Machine-learning estimates for real and hypothetical materials (not simulated directly):

With ML-r²SCAN+rVV10, we obtain for LaBiCdO<sub>2</sub>F<sub>4</sub> (P-1, #2) a hole effective mass m<sub>p</sub>* of 3 m₀. Calculations on TiNb<sub>4</sub>Te<sub>2</sub>S<sub>6</sub> (P6<sub>3</sub>/mmc, #194) with ML-PBEsol yield a shear modulus G of 61 GPa. Calculations on CaY<sub>3</sub>Al<sub>8</sub> (R3m, #160) with ML-r2SCAN yield an electrical resistivity at 300 K of 31 micro-ohm cm. Calculations on Mg<sub>2</sub>ZnSSe<sub>2</sub>(310) surface (Cmc2<sub>1</sub>, #36) (from the bulk band edges) with ML-HSE06 yield an ionization potential (IP) of 6.9 eV.